# ML estimates for possibly hypothetical materials (not calculations)

| crystal | symmetry | functional | imaginary part of the interband dielectric function at 1 eV |
|---|---|---|---|
| Sc13Co2 | P-1, no. 2 | ML-DFT (r2SCAN) | 31 |
| LaHfTaSb3 | P2_1/m, no. 11 | ML-DFT (r2SCAN) | 18 |
| Mg6Pd2Zn | Immm | ML-DFT (r2SCAN) | 52 |
| Ca6Mg2Cr7Re6Sb4 | Immm, no. 71 | ML-DFT (r2SCAN) | 18 |
| Sr40Ga7Cu16Ag | Cmm2, no. 35 | ML-DFT (r2SCAN) | 31 |
| Sr4Ca8Bi3Sb3F4 | I4/mmm | ML-r2SCAN+rVV10 | 3.9 |
| SrGa3Sn | I4mm, no. 107 | ML-DFT (r2SCAN) | 23 |
| Sr2Au3In6 | P-62m, no. 189 | ML-DFT (r2SCAN) | 45 |
| TaRhCoSn | F-43m, no. 216 | ML-DFT (r2SCAN) | 17 |
| La5ZnSi2 | Pbam | ML-DFT (r2SCAN) | 36 |
| CoPt2 | I4/mmm, no. 139 | ML-DFT (r2SCAN) | 49 |
| MgTiIrNi | F-43m, no. 216 | ML-DFT (r2SCAN) | 32 |
| Ca3Ag3In | Cmcm, no. 63 | ML-DFT (r2SCAN) | 39 |
| dicobalt carbide | Fd-3m, no. 227 | ML-DFT (r2SCAN) | 42 |
| Au4ZnSc2 | Pbam | ML-DFT (r2SCAN) | 32 |
| Sc4Cu2RhGa | R-3m, no. 166 | ML-DFT (r2SCAN) | 23 |
| Sr3Y4Mg6Cu24Ni3 | I4/mmm, no. 139 | ML-DFT (r2SCAN) | 38 |
| V2Pd9Au | P4/mmm, no. 123 | ML-DFT (r2SCAN) | 58 |
| Rh2GeGa2 | P4/mbm | ML-DFT (r2SCAN) | 24 |
| Zr5Ru4Au | P4/mmm | ML-DFT (r2SCAN) | 37 |
| La8AuGa2 | C2/m, no. 12 | ML-DFT (r2SCAN) | 48 |
| Y2CrC3 | Pbam | ML-DFT (r2SCAN) | 22 |
| CaSr2BiN | P4/mmm, no. 123 | ML-DFT (r2SCAN) | 2.7 |
| Y2Nb4Zn2Th | I4/mmm, no. 139 | ML-DFT (r2SCAN) | 45 |